# A fitted model's guesses for possibly hypothetical materials

alpha-tantalum metal, Ru as a dilute alloying solute; ML-r2SCAN; heat of solution from its element -1.34 eV
monoclinic Ba2CrO24Se8Tl3 (space group Cm, monoclinic); ML-r2SCAN+U; electron effective mass 2.58 m_e
orthorhombic Bi2Se7Si2 (space group Imma, orthorhombic); ML-r2SCAN; electronic permittivity by r2SCAN 8.7
orthorhombic barium bromide (101)/monoclinic niobium pentoxide (001) heterojunction, coincidence cell 2; ML-r2SCAN+rVV10 with HSE06 band edges; valence offset (film less substrate) 1.41 eV